Surrogate-model predictions

Task: estimate the ML-predicted r2SCAN+rVV10 result for P63/mmc Ta3AlC2(0001) on I-42d AgInS2(110) (remark: this method failed a lab check: work of separation).
Answer: work of separation 2.83 J/m²

Q: What does ML-predicted r2SCAN+rVV10 give for cubic Rh₂P(111) on tetragonal SrGa₄(101)?
A: The work of separation is 2.33 J/m².

Q: What does ML-predicted r2SCAN+rVV10 give for the interface between Ir(001) and YTaO₄(010) (remark: this method failed a lab check: a work of adhesion's change between two substrates)?
A: The work of separation is 1.15 J/m².

Task: estimate the ML-predicted r2SCAN+rVV10 result for trigonal Sc₂C(011̄1) on orthorhombic Li₃PO₄(100) (remark: this method failed a lab check: work of separation).
Answer: work of separation 0.86 J/m²

Q: What does ML-predicted r2SCAN+rVV10 give for Mg(0001) on NiSi2(111) (fluorite structure) (remark: this method has passed no lab check, and failed one on pairs that react)?
A: The work of separation is 1.72 J/m².

Q: What does ML-predicted r2SCAN+rVV10 give for cubic Nb₃Ge(100) on tetragonal TlAlF₄(001) (remark: this method failed a lab check: work of separation)?
A: The work of separation is 0.92 J/m².

Task: estimate the ML-predicted r2SCAN+rVV10 result for tetragonal LaCuOSe(101) on tetragonal NdSF(001).
Answer: work of separation 0.9 J/m²

Task: estimate the ML-predicted r2SCAN+rVV10 result for cubic YH₂(111) on orthorhombic Ag₃Sn(001).
Answer: work of separation 1.42 J/m²

Q: What does ML-predicted r2SCAN+rVV10 give for cubic HgPo(110) on cubic VTc(111)?
A: The work of separation is 2.76 J/m².

Task: estimate the ML-predicted r2SCAN+rVV10 result for monoclinic LiTa₃O₈(110) on cubic CuI(110).
Answer: work of separation 0.33 J/m²

Q: What does ML-predicted r2SCAN+rVV10 give for orthorhombic PtGe₂(010) on tetragonal NbP(001)?
A: The work of separation is 3.13 J/m².

Q: What does ML-predicted r2SCAN+rVV10 give for cubic Rh₂P(111) on cubic SiC₂N₄(110) (remark: this method failed a lab check: work of separation)?
A: The work of separation is 0.46 J/m².

Q: What does ML-predicted r2SCAN+rVV10 give for trigonal Co₂AlSi₂(112̄0) on hexagonal VP(101̄0)?
A: The work of separation is 2.63 J/m².

Task: estimate the ML-predicted r2SCAN+rVV10 result for hexagonal CdSe(101̄0) on cubic PbS(100).
Answer: work of separation 0.41 J/m²

Q: What does ML-predicted r2SCAN+rVV10 give for monoclinic HfTe₃(001) on rhombohedral Ba₃As₂O₈(011̄2) (remark: this method failed a lab check: work of separation)?
A: The work of separation is 0.38 J/m².

Task: estimate the ML-predicted r2SCAN+rVV10 result for cubic LaMg₂(111) on cubic Ta(111).
Answer: work of separation 2.73 J/m²

Q: What does ML-predicted r2SCAN+rVV10 give for P4/mmm FePd(001) on Pm-3n Nb3Te(110)?
A: The work of separation is 5.07 J/m².

Q: What does ML-predicted r2SCAN+rVV10 give for cubic ThN(100) on cubic InP(100) (remark: this method failed a lab check: work of separation)?
A: The work of separation is 1.66 J/m².

Q: What does ML-predicted r2SCAN+rVV10 give for cubic LaPd₃(110) on hexagonal CdSe(112̄0) (remark: this method failed a lab check: work of separation)?
A: The work of separation is 1.48 J/m².

Task: estimate the ML-predicted r2SCAN+rVV10 result for TaN(101̄0) [P6̄m2] on tetragonal Ti₅Si₄(001).
Answer: work of separation 3.05 J/m²

Task: estimate the ML-predicted r2SCAN+rVV10 result for hexagonal TaB₂(101̄1) on cubic Ti₃AlC(110).
Answer: work of separation 4.46 J/m²

Q: What does ML-predicted r2SCAN+rVV10 give for Pnnm PtGe2(010) on Fd-3m SrPd2(110)?
A: The work of separation is 2.33 J/m².

Q: What does ML-predicted r2SCAN+rVV10 give for P-421m BaTe3(100) on P-1 Bi4O7(010)?
A: The work of separation is 0.33 J/m².

Q: What does ML-predicted r2SCAN+rVV10 give for trigonal Ta₂C(0001) on tetragonal NbBO₄(100) (remark: this method failed a lab check: work of separation)?
A: The work of separation is 2.82 J/m².

Q: What does ML-predicted r2SCAN+rVV10 give for cubic PdSb₂(100) on cubic BaS(100) (remark: this method failed a lab check: work of separation)?
A: The work of separation is 0.51 J/m².

Q: What does ML-predicted r2SCAN+rVV10 give for TiSi₂(111) [Fddd] on cubic CdO(100) (remark: this method failed a lab check: work of separation)?
A: The work of separation is 1.62 J/m².

Q: What does ML-predicted r2SCAN+rVV10 give for cubic Yb(111) on cubic InSb(110) (remark: this method failed a lab check: work of separation)?
A: The work of separation is 1.61 J/m².

Q: What does ML-predicted r2SCAN+rVV10 give for cubic Pd₃Sn(100) on cubic HoAuSn(110) (remark: this method failed a lab check: work of separation)?
A: The work of separation is 3.16 J/m².

Q: What does ML-predicted r2SCAN+rVV10 give for cubic ZrB₁₂(111) on hexagonal Ti₂AlN(0001)?
A: The work of separation is 8.42 J/m².

Task: estimate the ML-predicted r2SCAN+rVV10 result for I4/mcm Ta2Ni(110) on Pnna BiNbO4(010) (remark: this method failed a lab check: work of separation).
Answer: work of separation 3.04 J/m²

Task: estimate the ML-predicted r2SCAN+rVV10 result for hexagonal YGa₂(112̄0) on orthorhombic Cu₂GeTe₃(010).
Answer: work of separation 1.36 J/m²

Task: estimate the ML-predicted r2SCAN+rVV10 result for cubic TmNiSb(110) on monoclinic Bi₂In₄S₉(001).
Answer: work of separation 1.58 J/m²